Estimates, from a fitted model

# ML-estimated electronic dielectric constant
Sb2S4Se11: 8.6
CaY2ZnO5: 3.86
KFe3Bi7S14: 10.7
CsYb2GaS5: 5.01
RbFe(WO4)2: 3.50
KCo2O3: 4.32
Al0.2In0.8As (P63mc, no. 186): 10.6
Cd0.95Sn0.05O: 5.2
BiTeAsSe2: 29.8
Be2BiBr3Cl4: 3.59
Ba2Sc12Cd2S22: 6.4
Na0.7Rb0.3I: 2.89
HfGeS4: 6.6
Br0.67Se1.98O0.02: 6.6
Ge2Sb2S4O: 9.1
Ba2Mg2Al12O22: 2.69
VPd4P12: 18.8
Cd0.8Ba0.2Cr2O4: 4.55
Sn2Bi2Te4S: 30.5
Ru2PbO4: 9.4
CsPr4FeMo2O14: 4.52
SiTeS: 5.7
AlCoS3: 8.5